Surrogate-model predictions

- HfO2 [P21/c], Mn_i in charge state +1, monoclinic: ML-estimated r2SCAN migration enthalpy 3.04 eV